ML estimates for possibly hypothetical materials:

ML-DFT (r2SCAN) gives In2HgMo7S16 in I4/m an electron effective mass of 2.17 electron masses.